Rough figures, taken from calculations and perturbed at random.

For reference, the approximate DFT-HSE06 metastable E_CBM - E(3-/4-) for Ti on Hf's site next to a vacancy of Hf in monoclinic HfO2 (P21/c) (remark: Ti_Hf–v_Hf(-4) may not be converged; Ti_Hf–v_Hf can rearrange into a lower defect) is about 3.31 eV.
Within approximate DFT-r2SCAN, the segregation energy per point defect for a Σ5(310) grain boundary in Cu (structure 2) with C at interstitial site 2 comes to about -0.76 eV.
What does approximate DFT-HSE06 give for the E_mig for 3D diffusion of interstitial Li diffusion in Si (Fd-3m, diamond-cubic, q=+1)? about 0.66 eV.
Property: segregation free energy at grain boundaries (ΔF_seg); system: lanthanum in gold at 750 K; approximate DFT-r2SCAN value: about -0.69 eV.
Evaluating the binding energy of the complex (neutral pair from neutral constituents, isolated defects minus complex) for the Si-P pair (Si_In–P_In) in ZB InP with approximate DFT-HSE06 gives 0.4 eV.
Next is a substitutional gallium impurity at the Si0.5Ge0.5/amorphous Ti0.33(Si,Ge)0.67 junction (sample 4, atomic plane 1, germanium site 1, adjacent to 1 titanium, 2 germanium and 2 silicon atoms), where approximate HSE06 (VASP, unrelaxed) puts the E_seg relative to the bulk at -0.98 eV.
Our approximate HSE06 + spin-orbit coupling estimate of the band offset VBM(first layer) − VBM(second layer) for the InP–InP0.5As0.5 heterointerface, pseudomorphic on InP(110) is -0.3 eV.
For reference, the approximate PBE0 metastable E(2+/+) - E_VBM for the O-O pair (O_i–O_i) in beta-Ga2O3 is 1.65 eV.
For the Ta-N pair (Ta_Hf–N_O) in monoclinic HfO2 (P2_1/c) (remark: the host may rearrange around N_O–Ta_Hf(+5)), approximate DFT-HSE06 gives the metastable E_CBM - E(5+/4+) as 4.71 eV.
The entry for the β-Ga2O3(100)–Ni2B interface (remark: this method failed its lab check) records the approximate r2SCAN with HSE06 band edges Schottky barrier height for electrons as about -0.3 eV.
The approximate DFT-r2SCAN result for the E_seg (relative to bulk Al0.5Ga0.5As) of tellurium substituted for arsenic at the interface of Al0.5Ga0.5As grown on GaAs(001) (0.78×10¹⁴ per cm²) is -0.04 eV.
Going by approximate DFT-HSE06, the E_seg (relative to bulk GaN) for antimony substituted for nitrogen at the interface of In0.25Ga0.75N grown on GaN(0001) (2.85×10¹⁴ per cm²) should be -0.7 eV.
We report the approximate r2SCAN+rVV10 with HSE06 band edges band offset VBM(film) − VBM(substrate) for rhombohedral BaTiO3(11-20)/Sr2SnS4(010) as about -1.94 eV.
Going by approximate DFT-r2SCAN, the energy barrier for migration within the (0 0 1) plane for interstitial H diffusion in BeO (P6_3mc, wurtzite, q=+1) should be about 0.90 eV.
